Estimated by a model fitted to DFT

When rhombohedral BaSnF6(10-10) grown on monoclinic BiVO4(010) is calculated with estimated r2SCAN+rVV10, the work of separation (WoS) is 0.5 J/m^2.

We ran estimated r2SCAN+rVV10 on antiperovskite Na3OCl(110) grown on cubic CdSe(110) and found that its work of separation (WoS) is 1 J/m^2.

We ran estimated r2SCAN+rVV10 on fcc Pb(111) grown on hexagonal Ru(10-10) and found that its work of separation (WoS) is 2.9 J/m^2.

We ran estimated r2SCAN+rVV10 on cubic ThN(100) grown on bcc Nb(100) and found that its work of separation (WoS) is 2.9 J/m^2.

We ran estimated r2SCAN+rVV10 on Fd-3m NdPt2(110) on R-3m NaInSe2(10-14) (remark: this method failed a lab check: work of separation) and found that its work of separation (WoS) is 1.4 J/m^2.

When an Al(001) coating on antifluorite-type Li2O(111) is calculated with estimated r2SCAN+rVV10 (remark: this method failed a lab check: a work of adhesion's change between two substrates), the interfacial cleavage energy is 0.5 J/m^2.

We ran estimated r2SCAN+rVV10 on perovskite Ti3AlC(110) grown on cubic PbSe(110) (remark: this method failed a lab check: work of separation) and found that its work of separation (WoS) is 2.9 J/m^2.

We ran estimated r2SCAN+rVV10 on paraelectric BaAl2O4(0001) grown on rhombohedral LiRhO2(0001) and found that its work of separation (WoS) is 2.2 J/m^2.

When bcc V(110) grown on trigonal IrGe4(0001) is calculated with estimated r2SCAN+rVV10, the work of separation (WoS) is 4 J/m^2.

When cubic Nb3Pt(111) grown on hexagonal AlN(0001)A is calculated with estimated r2SCAN+rVV10 (remark: this method failed a lab check: work of separation), the work of separation (WoS) is 3.7 J/m^2.

When rhombohedral Ni3C(01-12) grown on tetragonal Sn(101) is calculated with estimated r2SCAN+rVV10, the work of separation (WoS) is 3.2 J/m^2.

When hexagonal Ru(10-11) grown on tetragonal NbPd3(112) is calculated with estimated r2SCAN+rVV10, the work of separation (WoS) is 5.1 J/m^2.

When P21/m ZrS3(001) on P-31m SrSb2O6(10-11) is calculated with estimated r2SCAN+rVV10, the work of separation (WoS) is 0.3 J/m^2.

When hexagonal AlB2(0001) grown on tetragonal CuGaSe2(101) is calculated with estimated r2SCAN+rVV10 (remark: this method failed a lab check: work of separation), the work of separation (WoS) is 1.2 J/m^2.

When anti-ThCr2Si2-type Gd2BiO2(101) grown on antifluorite Rh2P(111) is calculated with estimated r2SCAN+rVV10, the work of separation (WoS) is 1.6 J/m^2.

We ran estimated r2SCAN+rVV10 on FeB-type ZrGe(001) grown on hexagonal MoTe2(0001) (remark: this method failed a lab check: work of separation) and found that its work of separation (WoS) is 0.6 J/m^2.

When β-Ta2N(0001) grown on monoclinic Nb6C5(11-1) is calculated with estimated r2SCAN+rVV10, the work of separation (WoS) is 4.8 J/m^2.

We ran estimated r2SCAN+rVV10 on spinel MgSc2S4(110) grown on orthorhombic Rb2S3(100) and found that its work of separation (WoS) is 0.8 J/m^2.

We ran estimated r2SCAN+rVV10 on α2-Ti3Al(0001) grown on TaN(10-10) (P-6m2) and found that its work of separation (WoS) is 3.8 J/m^2.

We ran estimated r2SCAN+rVV10 on orthorhombic Zr3AlN(001) grown on orthorhombic MgTi2O5(001) (remark: this method failed a lab check: work of separation) and found that its work of separation (WoS) is 2.6 J/m^2.

When tetragonal Y2BiO2(001) grown on D03 LaMg3(100) is calculated with estimated r2SCAN+rVV10, the work of separation (WoS) is 2.2 J/m^2.

When TaN(10-10) (P-6m2) grown on orthorhombic VB(010) is calculated with estimated r2SCAN+rVV10, the work of separation (WoS) is 5.2 J/m^2.

When R-3m Sb(01-15) on R-3m SrSn2As2(0001) is calculated with estimated r2SCAN+rVV10, the work of separation (WoS) is 0.4 J/m^2.

We ran estimated r2SCAN+rVV10 on cubic Ba3SnO(110) grown on half-Heusler YNiSb(110) (remark: this method failed a lab check: work of separation) and found that its work of separation (WoS) is 1 J/m^2.